{"formula": "Mn₂AlGaCoSi₃", "sg": "No. 5", "xc": "an ML model of an optimally tuned hybrid with spin-orbit coupling", "predicted energy gap [eV]": 0.68}
{"formula": "Ti₆Sb₇Te₄Ir₄Au₃", "sg": "No. 122", "xc": "ML-hybrid DFT (HSE06)", "predicted energy gap [eV]": 1.05}
{"formula": "yttrium formate", "sg": "No. 160", "xc": "ML-hybrid DFT (HSE06)", "predicted energy gap [eV]": 5.86}
{"formula": "NaMgN", "sg": "No. 129", "xc": "ML-hybrid DFT (HSE06)", "predicted energy gap [eV]": 2.26}
{"formula": "CuV2Te4", "sg": "C2/m", "xc": "ML-hybrid DFT (HSE06)", "predicted energy gap [eV]": 0.00}
{"formula": "Sc₁₃GaS₁₀", "sg": "No. 166", "xc": "ML-hybrid DFT (HSE06)", "predicted energy gap [eV]": 0.00}
{"formula": "Ba₂SiTe₄", "sg": "No. 70", "xc": "ML-hybrid DFT (HSE06)", "predicted energy gap [eV]": 1.66}
{"formula": "La₂YMnS₅", "sg": "No. 36", "xc": "ML-hybrid DFT (HSE06)", "predicted energy gap [eV]": 0.00}
{"formula": "ZnNiMnO4", "sg": "P4122", "xc": "ML-evGW0", "predicted energy gap [eV]": 2.52}
{"formula": "magnesium gallium selenide", "sg": "No. 146", "xc": "ML-hybrid DFT (HSE06)", "predicted energy gap [eV]": 2.44}
{"formula": "Dy2Mo3O12", "sg": "P-421m", "xc": "ML-hybrid DFT (HSE06)", "remark": "4f levels left out", "predicted energy gap [eV]": 5.06}
{"formula": "CdAl₂SiP₄", "sg": "No. 121", "xc": "ML-DD-r²SCANH with spin-orbit coupling", "predicted energy gap [eV]": 2.42}
{"formula": "K₃TeS₂", "sg": "No. 132", "xc": "ML-hybrid DFT (HSE06)", "predicted energy gap [eV]": 1.33}
{"formula": "CaVSi₂O₇", "sg": "No. 15", "xc": "ML-hybrid DFT (HSE06)", "predicted energy gap [eV]": 3.24}
{"formula": "Sr₄La₂Cu₇O₁₅", "sg": "No. 65", "xc": "ML-hybrid DFT (HSE06)", "predicted energy gap [eV]": 0.00}
{"formula": "W₈H₁₀Br₂MnN₄Se₂", "sg": "No. 15", "xc": "ML-hybrid DFT (HSE06)", "predicted energy gap [eV]": 1.70}